{"formula": "NiGe(101) contact on NaCl(100)", "xc": "ML-r2SCAN+rVV10 with HSE06 band edges", "remark": "this method failed a lab check", "Schottky barrier Φ_n [eV]": 2.91}
{"formula": "non-crystalline Zr₂₀.₃Ti₁₅.₉O₄₆.₆N₁₇.₂", "xc": "ML-DFT (r2SCAN)", "remark": "a learned potential made the glass", "dielectric constant κ (static)": 30.0}
{"formula": "Ge(111)/Ta₂AlC interface", "xc": "ML-r2SCAN with HSE06 band edges", "remark": "this method failed a lab check", "Schottky barrier Φ_n [eV]": 0.48}
{"formula": "YbAl3(GeO3)4", "sg": "P2/m", "xc": "ML-DFT (r2SCAN)", "high-frequency dielectric constant": 3.74}
{"formula": "SrCd₂Sb₂ (strontium cadmium antimonide)", "sg": "No. 164", "xc": "ML-r2SCAN and r2SCAN+rVV10", "high-frequency dielectric constant": 12.7}
{"formula": "GeBTi₂V₂O₈", "sg": "No. 20", "xc": "ML-r2SCAN+U", "ΔH_f [eV/atom]": -2.58}
{"formula": "Ru(0001)/ML HfS₂ contact", "xc": "ML-r2SCAN+rVV10 with HSE06 band edges", "remark": "this method failed a lab check", "Schottky barrier Φ_n [eV]": 0.41}
{"formula": "non-crystalline Ti-Al-Ta-O (cation ratio Ti:Al:Ta = 66:28:6)", "xc": "ML-DFT (r2SCAN)", "remark": "a learned potential made the glass", "dielectric constant κ (static)": 22.2}
{"formula": "non-crystalline Zn-doped TeO₂ (16 cation % Zn)", "xc": "ML-r2SCAN+rVV10", "remark": "a learned potential made the glass", "formation energy per atom (E_form) [eV/atom]": -1.15}
{"formula": "amorphous iron-hafnium-cobalt (77 at.% Fe, 12 at.% Hf and 11 at.% Co)", "xc": "ML-DFT (r2SCAN)", "remark": "a learned potential made the glass", "formation energy per atom (E_form) [eV/atom]": 0.05}
{"formula": "SrSnSb₂ (strontium tin antimonide)", "sg": "No. 140", "case": "(1 0 3) slab", "xc": "ML-r2SCAN+rVV10", "work function φ [eV]": 3.85}
{"formula": "Al3GaSb4", "sg": "P-43m", "case": "(100) surface, from the bulk band edges", "xc": "ML-r2SCAN+rVV10", "ionization energy [eV]": 4.88}